Zn4Ga2TiTeO12 (C2/m) was studied in ML-HSE06, where its estimated band gap equals 3.56 eV.

Within ML-r2SCAN with HSE06 band edges, the point defect $\mathrm{S_{i}}$ in Cr$_{2}$Na$_{3}$PuS$_{6}$ (#12) (optimal growth conditions for forming the defect) (remark: further charges may be stable) is found to have a formation energy with the Fermi level at midgap of 1.75 eV.

Within ML-r2SCAN, BBeGa (#216) is found to have a compression modulus of 141 GPa.

Mo$_{3}$O$_{9}$Y$_{2}$ (#176) was studied in ML-r2SCAN, without spin-orbit coupling, over all directions, where its average electron effective mass equals 6.2 m₀.

Cl$_{3}$NaSr (#148) was studied in ML-r2SCAN, where its compression modulus equals 22.6 GPa.

Within ML-r2SCAN+rVV10, K$_{2}$PdTe$_{2}$ (001) (#12) is found to have an E$_{vac}$ − E$_{VBM}$ of 3.06 eV.

Within ML-r2SCAN+rVV10, As$_{2}$CdCs$_{2}$Mg (#115) is found to have an average electron effective mass of 0.162 m₀.

Within ML-r2SCAN, Ca$_{4}$HgTe$_{5}$ (#166) is found to have a formation enthalpy of -1.52 eV atom⁻¹.

ML HfSe$_{2}$ on a Zr(0001) electrode was studied in ML-r2SCAN+rVV10, where its rigid work of separation equals 2.17 J/m^2.

amorphous Ga$_{8}$Ge$_{17}$Sb$_{36}$Te$_{39}$ was studied in ML-r2SCAN (remark: a learned potential made the glass), where its static relative permittivity equals 35.0.

Within ML-r2SCAN, Ca$_{3}$Li$_{4}$O$_{11}$Pb$_{2}$Sr (#79) is found to have an average electron effective mass of 0.74 m₀.

Within ML-r2SCAN, (La,Th)O$_{x}$-inserted amorphous SiO$_{2}$/HfO$_{2}$ (inserted cations: 50% La, 50% Th) (remark: a learned potential made the glass; this method failed a lab check; the HfO2 is largely crystalline) is found to have a V$_{th}$ shift of -0.515 V.

Within ML-r2SCAN+rVV10, Cd(C$_{6}$H$_{6}$AsO$_{2}$)Cl·H$_{2}$O (100) (#15) is found to have an E$_{vac}$ − E$_{VBM}$ of 6.24 eV.

Within ML-HSE06 + spin-orbit coupling, Al$_{0.3125}$Ga$_{0.6875}$As$_{0.4375}$Sb$_{0.5625}$/Ge on GaAs(001) (remark: this method failed a lab check) is found to have a VBM of the first layer relative to the second layer of -0.05 eV.

Within ML-r2SCAN+rVV10, Na2Se2O7 (P-1) is found to have an average electron effective mass of 0.65 m₀.

C$_{2}$MgO$_{6}$Ra (#166) (at 300 kelvin) was studied in ML-r2SCAN, where its lattice thermal conductivity without isotope scattering equals 1.86 W/(m·K).

Within ML-r2SCAN+rVV10 with HSE06 band edges, a CsF(110) [Fm$\bar{3}$m]/KErS$_{2}$(0001) [R$\bar{3}$m] heterostructure, coincidence cell 2 (remark: 4f levels left out) is found to have a VBM of the film relative to the substrate of -3.11 eV.

amorphous Si56Sr28B16 oxynitride with 47% N was studied in ML-r2SCAN with HSE06's shift (remark: a learned potential made the glass; this method failed a lab check), where its estimated E$_{Tauc}$ equals 4.87 eV.

amorphous Zr$_{49}$Cu$_{21}$Mo$_{16}$N$_{14}$ was studied in ML-r2SCAN (remark: a learned potential made the glass; the modulus is about 15% above a fully relaxed glass's), where its tensile modulus equals 107 GPa.

Within ML-r2SCAN with HSE06 band edges, the point defect $\mathrm{Sr_{O}}$ in Nb$_{2}$O$_{5}$ (#12) (optimal growth conditions for forming the defect) (remark: further charges may be stable) is found to have a formation energy with the Fermi level at midgap of 0.63 eV.

IrKNa$_{2}$O$_{9}$W$_{2}$ (221) (#127) was studied in ML-r2SCAN+rVV10, where its E$_{vac}$ − E$_{F}$ equals 4.65 eV.

Cr$_{6}$Fe$_{2}$Ge$_{3}$Rh$_{9}$Sc$_{3}$ (#75) was studied in ML-HSE06, where its estimated band gap equals 0.00 eV.

Within ML-r2SCAN+rVV10 with HSE06 band edges, a BaMg$_{2}$As$_{2}$(0001) [P$\bar{3}$m1]/MnF$_{2}$(100) [P4$_{2}$/mnm] heterostructure is found to have a VBM of the film relative to the substrate of 2.38 eV.

Al$_{2}$Gd$_{6}$O (111) (#225) was studied in ML-r2SCAN, where its E$_{vac}$ − E$_{F}$ equals 3.45 eV.